a cubic cobalt disilicide (111)/hexagonal molybdenum disulfide (0001) junction was studied in ML-r²SCAN+rVV10 (remark: this method failed a lab check), where its work of interfacial separation equals 0.38 J m-2. A neutral nickel vacancy in tetragonal SrNi2O4 (I4_1/a) (Ni-rich conditions) was studied in ML-r2SCAN, where its E_f equals 4.17 eV. Within ML-r²SCAN+rVV10, rhombohedral Bi2Sb2S3 (R-3m) is found to have a shear modulus μ of 19.9 GPa. I41md NbAs(001) on Ibam Na3AgO2(001) was studied in ML-r²SCAN+rVV10 (remark: this method failed a lab check), where its work of interfacial separation equals 1.85 J m-2. Within ML-r²SCAN+rVV10 with HSE06 band edges, Fm-3m BaF2(111) on I-42d CuGaSe2(101) is found to have a valence band offset of BaF2 with respect to CuGaSe2 of -4.47 eV. Within ML-HSE06, orthorhombic Ca4Bi6O13 (Amm2) is found to have a high-frequency dielectric constant of 4.67. amorphous Sn54Sb46 oxide was studied in ML-r²SCAN+rVV10 (remark: a learned potential made the glass), where its gravimetric density equals 6.17 g/cc. Within an ML model of a dielectric-dependent hybrid + spin-orbit coupling, the Ca0.5Pb0.5Zr0.5Hf0.5O3/KNb0.25Ta0.75O3 heterojunction, strained to SrZr0.25Ti0.75O3 (001) (remark: this method failed a lab check) is found to have a conduction band offset of KTa0.75Nb0.25O3 with respect to Ca0.5Pb0.5Zr0.5Hf0.5O3 of -2.07 eV.